Machine-learning estimates, not calculations

compound; space group; case; functional; remark; result
silicon (Si); No. 227; diffusion of interstitial magnesium, diamond-cubic, q=0; estimated DFT-r2SCAN; -; migration barrier 1.22 eV
θ-alumina; No. 12; Ti_Al–As_Al; estimated DFT-HSE06; shallow levels aren't counted; trap depth Ec − Et (+1/0) 2.89 eV
IGZO (InGaZnO4); No. 10; N_O–Cd_Ga, ordered arrangement of the alloy atoms; ML-predicted DFT-HSE06; shallow levels aren't counted; trap level Et − Ev (+3/-1) 1.55 eV
2H-tungsten diselenide; -; Zn_W–Ga_Se; ML-predicted DFT-HSE06; -; association energy (Fermi level at the valence band maximum, > 0 is attractive) 1.29 eV
yttrium fluoride (YF3); No. 62; diffusion of interstitial hafnium, orthorhombic, q=+4; estimated DFT-HSE06; -; migration barrier 2.3 eV
SiC; P63mc; Co migration by the interstitial mechanism, 4H, charge 0; surrogate DFT-r2SCAN; -; migration barrier 1.45 eV
titanium dioxide (TiO2); No. 136; diffusion of interstitial bromine, rutile, q=+3; ML-estimated DFT-r2SCAN; -; migration barrier 1.25 eV
monoclinic hafnium oxide; No. 14; Ni_i–Nb_Hf; ML-estimated DFT-HSE06; -; association energy (neutral pair from neutral constituents, > 0 is attractive) 0.41 eV
wurtzite beryllium oxide; -; C_i–In_Be; surrogate DFT-HSE06; -; association energy ((In_Be-C_i)••• from In_Be• + C_i••, > 0 is attractive) -1.34 eV
tetragonal germanium dioxide; -; Si_Ge–La_Ge; ML-predicted DFT-HSE06; shallow levels aren't counted; trap level Et − Ev (+1/0) 0.52 eV
ZnS; F-43m; Pt migration by the interstitial mechanism, zinc-blende, charge +2; ML-predicted DFT-r2SCAN; -; migration barrier 0.79 eV
zinc-blende gallium arsenide; -; Ti_Ga–Ca_Ga; ML-DFT-HSE06; -; association energy ((Ca_Ga-Ti_Ga)× from Ca_Ga′ + Ti_Ga•, > 0 is attractive) 0.4 eV